Properties predicted by machine learning for materials that may not exist (not calculations).

MgZnSe2 (P-4m2) by ML-r²SCAN (remark: without LO-TO splitting) => highest-frequency Γ mode without LO–TO splitting 300 cm^-1
Tm2Mo3O12 (P21/m) by ML-r²SCAN (remark: without LO-TO splitting) => highest-frequency Γ mode without LO–TO splitting 981 cm^-1
tetragonal Be2CaCdF8 (I-4) by ML-r²SCAN (remark: without LO-TO splitting) => highest-frequency Γ mode without LO–TO splitting 771 cm^-1
Ca3AlS4Br (Pnma) by ML-r²SCAN+rVV10 (remark: without LO-TO splitting) => highest-frequency Γ mode without LO–TO splitting 513 cm^-1
tetragonal In3Ru4B2 (P4/mmm) by ML-r²SCAN (remark: without LO-TO splitting) => highest-frequency Γ mode without LO–TO splitting 641 cm^-1
orthorhombic CuTa4Na11Te12S4 (Pmn21) by ML-r²SCAN (remark: without LO-TO splitting) => highest-frequency Γ mode without LO–TO splitting 424 cm^-1
orthorhombic Be4MgCaN4 (Cmce) by ML-r²SCAN (remark: without LO-TO splitting) => highest-frequency Γ mode without LO–TO splitting 982 cm^-1
orthorhombic CuY2RbS4 (Cmcm) by ML-r²SCAN (remark: without LO-TO splitting) => highest-frequency Γ mode without LO–TO splitting 337 cm^-1